Estimated by a model fitted to DFT

| Formula | Functional | Remark | Interfacial work of separation [J m-2] |
|---|---|---|---|
| Na(110) on NaTaO3(120) (orthorhombic perovskite structure) | ML-predicted r2SCAN+rVV10 | this method failed a lab check: a work of adhesion's change between two substrates | 0.71 |
| δ-UO<sub>3</sub>(110)/tetragonal CuInSe<sub>2</sub>(103) interface | ML-predicted r2SCAN+rVV10 | - | 0.66 |
| Fd-3m YRh2(111) on P63mc BeO(0001)B | ML-predicted r2SCAN+rVV10 | this method failed a lab check: work of separation | 2.75 |
| C15 NdMg<sub>2</sub>(111)/antifluorite Be<sub>2</sub>C(111) interface | ML-predicted r2SCAN+rVV10 | this method failed a lab check: work of separation | 1.28 |
| orthorhombic SrNbO<sub>3</sub>(100)/trigonal Si<sub>3</sub>N<sub>4</sub>(10-10) interface | ML-predicted r2SCAN+rVV10 | this method failed a lab check: work of separation | 2.73 |
| L21 Co<sub>2</sub>FeAl(110)/orthorhombic BaTiO<sub>3</sub>(010) interface | ML-predicted r2SCAN+rVV10 | this method failed a lab check: work of separation | 1.35 |
| tetragonal ZrO<sub>2</sub>(100)/trigonal Ge<sub>2</sub>As<sub>2</sub>Te<sub>5</sub>(0001) interface | ML-predicted r2SCAN+rVV10 | - | 0.48 |
| fcc Ag(111)/orthorhombic LaOS(110) interface | ML-predicted r2SCAN+rVV10 | this method failed a lab check: work of separation | 0.76 |
| orthorhombic Ru<sub>2</sub>Si(001)/rhombohedral Ba<sub>2</sub>NF(10-14) interface | ML-predicted r2SCAN+rVV10 | this method failed a lab check: work of separation | 2.2 |
| Cmcm NbB(111) on R-3 ZnPtF6(01-12) | ML-predicted r2SCAN+rVV10 | this method failed a lab check: work of separation | 2.55 |
| P42/nmc HfO2(001) on Pnma CaH2(001) | ML-predicted r2SCAN+rVV10 | - | 1.02 |
| I41md NbP(001) on Fm-3m TbTe(100) | ML-predicted r2SCAN+rVV10 | - | 2.09 |
| body-centered tetragonal In(101)/rhombohedral CuFeO<sub>2</sub>(01-12) interface | ML-predicted r2SCAN+rVV10 | this method failed a lab check: work of separation | 0.81 |
| tetragonal NbPd<sub>3</sub>(001)/orthorhombic SrNbO<sub>3</sub>(010) interface | ML-predicted r2SCAN+rVV10 | - | 3.17 |
| tetragonal Sn(100)/orthorhombic BaZnOS(010) interface | ML-predicted r2SCAN+rVV10 | this method failed a lab check: work of separation | 0.47 |
| tetragonal Y<sub>2</sub>BiO<sub>2</sub>(101)/tetragonal Ti<sub>5</sub>Se<sub>4</sub>(100) interface | ML-predicted r2SCAN+rVV10 | - | 0.51 |
| MoN(0001)/Pb(111) interface | ML-predicted r2SCAN+rVV10 | this method has passed no lab check, and failed one on pairs that react | 1.38 |
| trigonal Ta<sub>2</sub>C(10-10)/orthorhombic ZnSiN<sub>2</sub>(010) interface | ML-predicted r2SCAN+rVV10 | this method failed a lab check: work of separation | 3.51 |
| orthorhombic PdSi(011)/antifluorite K<sub>2</sub>S(110) interface | ML-predicted r2SCAN+rVV10 | this method failed a lab check: work of separation | 1.03 |
| Cmcm Fe3Al2Si4(010) on P-3m1 Ba3MgNb2O9(11-20) | ML-predicted r2SCAN+rVV10 | this method failed a lab check: work of separation | 1.87 |
| trigonal Ag<sub>2</sub>F(10-10)/PbFCl-type NdOCl(001) interface | ML-predicted r2SCAN+rVV10 | this method failed a lab check: work of separation | 0.8 |
| Ti-terminated Ti<sub>5</sub>Si<sub>3</sub>(0001)/Mg(0001) interface | ML-predicted r2SCAN+rVV10 | this method has passed no lab check, and failed one on pairs that react | 1.81 |
| hexagonal Ba<sub>4</sub>Ta<sub>2</sub>O<sub>9</sub>(0001)/4H SiC(0001)A interface | ML-predicted r2SCAN+rVV10 | - | 0.98 |
| tetragonal SnO<sub>2</sub>(100)/β-TeO<sub>3</sub>(01-12) interface | ML-predicted r2SCAN+rVV10 | - | 1.66 |
| cubic ZrOS(110)/rhombohedral AgScO<sub>2</sub>(0001) interface | ML-predicted r2SCAN+rVV10 | - | 1.13 |
| hexagonal VP(10-10)/trigonal SiTe<sub>2</sub>(0001) interface | ML-predicted r2SCAN+rVV10 | - | 0.89 |
| cubic LiZn(100)/rhombohedral B(01-12) interface | ML-predicted r2SCAN+rVV10 | this method failed a lab check: work of separation | 2.81 |
| Ni(111) on Si-ended V3Si(111) (A15 structure) | ML-predicted r2SCAN+rVV10 | this method has passed no lab check, and failed one on pairs that react | 4.38 |
| MgGa<sub>2</sub>O<sub>4</sub>(001)/V(110) interface | ML-predicted r2SCAN+rVV10 | this method failed a lab check: a work of adhesion's change between two substrates | 1.88 |
| hexagonal TaB<sub>2</sub>(10-11)/cubic NaBr(110) interface | ML-predicted r2SCAN+rVV10 | this method failed a lab check: work of separation | 0.56 |
| MoSi<sub>2</sub>(110)/Hf(0001) interface | ML-predicted r2SCAN+rVV10 | this method has passed no lab check, and failed one on pairs that react | 4.34 |
| fcc Pt(110)/orthorhombic RuB<sub>2</sub>(110) interface | ML-predicted r2SCAN+rVV10 | - | 4.5 |